CuAlO₂(011̄2) with an AgMg(110) overlayer; ML-r2SCAN+rVV10 with HSE06 band edges; electron barrier 1.36 eV
a-HfSiO₄ covered by Cd₃Zr, with 7 O/nm² at the interface; ML-DFT (r2SCAN) (remark: a learned potential made the glass); unrelaxed work of separation 2.35 J/m²
Sr₂Ag₂Sn₃ (space group Cmcm), neutral point defect V_Sn, Sn-rich; ML-r2SCAN+rVV10; formation energy 1.44 eV
Ba0.5Pb0.5Hf0.25Ti0.75O3/BiSc0.75In0.25O3 on KTaO3(001); an ML model of a dielectric-dependent hybrid + spin-orbit coupling (remark: this method failed a lab check); hole barrier from the first layer into the second -0.30 eV
ordered Mg₀.₂₅Zn₀.₇₅O (space group Cm), point defect N_O, in the growth that favours it most; ML-r2SCAN with HSE06 band edges (remark: further charges may be stable); formation energy with Fermi level in mid gap 2.45 eV
ordered CaI₀.₅Br₀.₅O (space group P2₁); ML-DFT (r2SCAN); formation energy -2.31 eV/atom
Ag3TeS3I (space group R3m), Te vacancy; an ML model of the study of a defect (r2SCAN+rVV10, against HSE06's band edges) (remark: further charges may be stable); defect's formation energy in mid-gap, under the growth that favours it 1.38 eV
YScZrO₅ (space group P31m), vacancy-mediated oxygen self-diffusion, ion charge: -2, path: the easiest; ML-r2SCAN on a learned potential's paths; migration barrier 0.71 eV